Machine-learning estimates for known or invented materials (not first-principles results)

We ran ML-r²SCAN+rVV10 on V5Te6 in C2/m and found that its plasma energy ħω_p is 0.95 eV.
We ran ML-r²SCAN+rVV10 on RuV$_{5}$Te$_{12}$ in C2/m and found that its predicted bandgap energy is 0.00 eV.
We ran ML-r2SCAN on Sr$_{2}$Ru$_{4}$Sn$_{3}$Bi in R$\bar{3}$m and found that its formation energy from the elements is -0.23 eV per atom.
We ran ML-r²SCAN+rVV10 on Mg$_{2}$Be$_{2}$Si$_{4}$Se$_{11}$S in P2$_{1}$/c and found that its formation energy from the elements is -0.77 eV per atom.
When a (0001) slab of YMgAu$_{2}$Al$_{2}$ in P$\bar{3}$m1 is calculated with ML-r2SCAN, the WF is 3.12 eV.
When P6/mmm YGa$_{2}$ (11$\bar{2}$0)/R$\bar{3}$m CuFeO$_{2}$ (01$\bar{1}$2) is calculated with ML-r²SCAN+rVV10 with HSE06 band edges (remark: this method failed a lab check), the Schottky barrier height for electrons is 0.76 eV.
We ran ML-r2SCAN on Zr$_{3}$NiSi$_{2}$ in Pnma and found that its formation energy from the elements is -0.85 eV per atom.
We ran ML-r2SCAN on a (011) slab of La$_{5}$Er$_{2}$Hg$_{4}$TeS$_{2}$ in P1 and found that its WF is 2.96 eV.
We ran ML-r2SCAN on Sr$_{18}$Mn$_{2}$SiRu$_{15}$ in Cmmm and found that its plasma energy ħω_p is 1.98 eV.
We ran ML-r²SCAN+rVV10 on a (010) slab of K$_{5}$Ba$_{4}$Ta$_{4}$O$_{16}$ in Cmmm and found that its surface energy is 0.24 J/m2.
When K$_{2}$Be$_{2}$Si$_{3}$O$_{9}$ in P2$_{1}$/c is calculated with ML-HSE06, the predicted bandgap energy is 6.82 eV.
We ran ML-r2SCAN on Hg$_{2}$TeO$_{4}$ in P2$_{1}$/c (remark: without LO-TO splitting) and found that its highest optical phonon frequency at Γ is 739 1/cm.
We ran an ML model of the study of a defect (r²SCAN+rVV10, against HSE06's band edges) on Ni$_\text{i}$ in dry ice (CO$_{2}$) (remark: further charges may be stable) and found that its defect formation energy E$_{f}$ (E$_{F}$ at midgap, most favorable chemical potentials) is 3.43 eV.
When CuMn3Cr8Se16 in P63/mmc is calculated with ML-r2SCAN, the modulus of elasticity in shear is 27.8 GPa.
We ran ML-r2SCAN on a (011) slab of YCuPIrSe$_{3}$ in P2$_{1}$2$_{1}$2$_{1}$ and found that its ionization potential is 5.05 eV.
We ran ML-r²SCAN+rVV10 on Sr$_{2}$AsH in P4/nmm (at 300 K) and found that its lattice thermal conductivity without isotope scattering is 4.6 W m-1 K-1.